Machine-learning estimates, not calculations

film of inverse perovskite K3AuO (110) on α-CaF2 (110) by estimated r²SCAN+rVV10 => work of separation W_sep 0.4 J/m²
Pm-3m BaMoO3(100) on I4/mmm SrO2(001) by estimated r²SCAN+rVV10 (remark: this method failed a lab check: work of separation) => work of separation W_sep 1.1 J/m²
Fd-3m LiGa(100) on P213 CoSi(100) by estimated r²SCAN+rVV10 => work of separation W_sep 2.4 J/m²
film of hexagonal Ti2GaC (0001) on cubic Laves phase YRh2 (111) by estimated r²SCAN+rVV10 => work of separation W_sep 3.6 J/m²
film of CrB-type TaB (111) on hexagonal ZrNi3 (10-10) by estimated r²SCAN+rVV10 => work of separation W_sep 4.7 J/m²
film of tetragonal CdSnAs2 (100) on tetragonal InGaAs2 (100) [zincblende (110)] by estimated r²SCAN+rVV10 => work of separation W_sep 0.8 J/m²
C2/m CuAl(001) on Fddd RuAl2(001) by estimated r²SCAN+rVV10 (remark: this method failed a lab check: work of separation) => work of separation W_sep 2.8 J/m²
Sr-terminated orthorhombic perovskite-type SrHfO3 (010)/Rh (001) interface by estimated r²SCAN+rVV10 (remark: this method failed a lab check: a work of adhesion's change between two substrates) => work of separation W_sep 1.3 J/m²
Pnma LaFeO3(100) on Pm-3m ScF3(110) by estimated r²SCAN+rVV10 => work of separation W_sep 1.8 J/m²
orthorhombic perovskite-type YAlO3 (010)/Fe (110) interface by estimated r²SCAN+rVV10 (remark: this method failed a lab check: a work of adhesion's change between two substrates) => work of separation W_sep 2.3 J/m²
film of L12 Ni3Si (110) on zircon-type CaCrO4 (101) by estimated r²SCAN+rVV10 (remark: this method failed a lab check: work of separation) => work of separation W_sep 1.6 J/m²
film of CsCl-type PrMg (100) on α-Co2Si (100) by estimated r²SCAN+rVV10 => work of separation W_sep 3.9 J/m²
film of orthorhombic WP2 (021) on hexagonal Mg (10-10) by estimated r²SCAN+rVV10 => work of separation W_sep 1.8 J/m²
film of orthorhombic Pd2B (110) on tetragonal SnO2 (110) by estimated r²SCAN+rVV10 (remark: this method failed a lab check: work of separation) => work of separation W_sep 1.4 J/m²
film of cubic ZnSe2 (110) on TiO2 (110) (P42/mnm) by estimated r²SCAN+rVV10 => work of separation W_sep 0.9 J/m²
film of orthorhombic Sr2Nb2O7 (010) on cubic CaSe (100) by estimated r²SCAN+rVV10 => work of separation W_sep 0.5 J/m²
film of hexagonal Be (0001) on cubic Pd16S7 (110) by estimated r²SCAN+rVV10 => work of separation W_sep 3 J/m²
film of tetragonal Sn (110) on triclinic In4Sn3O12 (001) by estimated r²SCAN+rVV10 (remark: this method failed a lab check: work of separation) => work of separation W_sep 1.4 J/m²
film of cubic YH2 (111) on tetragonal AgTcO4 (101) by estimated r²SCAN+rVV10 (remark: this method failed a lab check: work of separation) => work of separation W_sep 3 J/m²
R-3m Bi(01-12) on Pm-3m ScRh3(111) by estimated r²SCAN+rVV10 => work of separation W_sep 2.5 J/m²
film of cubic HfO2 (110) on trigonal AlPO4 (10-10) by estimated r²SCAN+rVV10 => work of separation W_sep 1.7 J/m²
Ru-terminated caesium chloride-type RuSi (111)/Co (0001) interface by estimated r²SCAN+rVV10 (remark: this method has passed no lab check, and failed one on pairs that react) => work of separation W_sep 3.6 J/m²
film of zircon-type CaCrO4 (110) on zircon TbVO4 (110) by estimated r²SCAN+rVV10 => work of separation W_sep 1.1 J/m²
film of tetragonal Sn (101) on orthorhombic LaRhO3 (001) by estimated r²SCAN+rVV10 (remark: this method failed a lab check: work of separation) => work of separation W_sep 1.8 J/m²